glassy silicon-boron-carbon-hydrogen (11 at.% Si, 35 at.% B, 27 at.% C and 27 at.% H, density 2.093 g/cm³)
functional: ML-r2SCAN+rVV10
remark: a learned potential made the glass
formation energy E_f: 0.13 eV per atom

Ta3Ru on top of amorphous SiO2
functional: ML-DFT (r2SCAN)
remark: a learned potential made the glass; this method failed a lab check
metal gate effective work function: 4.05 eV

Zr12Li2O25 (space group No. 1)
functional: ML-hybrid DFT (HSE06)
total (electronic + ionic) dielectric constant: 19.5

ordered TiTe0.5S1.5 (0 0 1) (space group No. 6)
functional: ML-r2SCAN+rVV10
work function: 5.47 eV

MgBe2O3 (space group Cmc21)
functional: ML-HSEsol
estimated energy band gap: 7.39 eV

Zr-terminated CaZrO3(010)–Cd(0001) interface
functional: ML-r2SCAN+rVV10 with HSE06 band edges
Φ_Bn: 2.02 eV

amorphous Si96Ba4 oxynitride with 34% N
functional: ML-DFT (r2SCAN)
remark: a learned potential made the glass
static dielectric constant: 5.83

amorphous Al0.6Sc0.4O0.91N0.39 on 4H-SiC
functional: ML-r2SCAN with hybrid band edges
remark: a learned potential made the glass; this method failed a lab check
conduction-band edge of Al0.6Sc0.4O0.91N0.39 above that of 4H-SiC: 0.63 eV

Bi in W at 700 K
functional: ML-DFT (r2SCAN)
Gibbs free energy of grain boundary segregation: -2.32 eV

NbK3O3S (space group No. 33), sulfur self-interstitial
functional: ML-r2SCAN with HSE06 band edges
remark: further charges may be stable
(0/+1) defect level above the top of the valence band: 0.70 eV

Pd5Se8 (space group No. 2)
functional: ML-r2SCAN+rVV10
remark: without LO-TO splitting
ω_max(Γ): 252 cm⁻¹

glassy In0.55Al0.45Ox
functional: ML-r2SCAN+rVV10
remark: a learned potential made the glass
elastic modulus: 121 GPa

Y3Pt on amorphous HfSiO4
functional: ML-DFT (r2SCAN)
remark: a learned potential made the glass
unrelaxed W_sep: 2.90 J/m²

rhombohedral MoB2(01-12) on grossite CaAl4O7(110)
functional: ML-r2SCAN+rVV10
remark: this method failed a lab check
work per unit area to separate the interface into two free surfaces: 2.13 J/m²

Ta2BaTe4 (space group No. 25)
functional: ML-r2SCAN+rVV10
incompressibility: 53 GPa

RbRhF4 (space group C2/c), (010) surface, from the bulk band edges
functional: ML-DFT (r2SCAN)
ionization potential (IP): 5.10 eV

monolayer antimonene in contact with Ti(10-11)
functional: ML-r2SCAN+rVV10
unrelaxed work of adhesion: 3.66 J/m²

Os dissolved in Pt at 700 K
functional: ML-DFT (r2SCAN)
Gibbs free energy of grain boundary segregation: 0.02 eV

amorphous Si71Y20Sc9 oxynitride with 37% N
functional: ML-DFT (r2SCAN)
remark: a learned potential made the glass
energy of formation: -2.40 eV per atom

Re3W6Ti (space group No. 129)
functional: ML-DFT (r2SCAN)
estimated energy band gap: 0.00 eV

glassy Te0.43As0.23Ge0.18Se0.16
functional: ML-r2SCAN+D3
remark: a learned potential made the glass
estimated gap without tail states: 1.13 eV

In0.0625Al0.0625Ga0.875P/Al0.25Ga0.75As on GaAs(001)
functional: ML-HSE06 with spin–orbit coupling
remark: this method failed a lab check
valence-band edge of In0.0625Al0.0625Ga0.875P above that of Al0.25Ga0.75As: -0.20 eV

Co2CaP2 (1 2 0) (space group No. 31)
functional: ML-DFT (r2SCAN)
work function: 3.77 eV

amorphous Pt10As5Te7S78
functional: ML-r2SCAN+D3
remark: a learned potential made the glass
estimated gap without tail states: 1.79 eV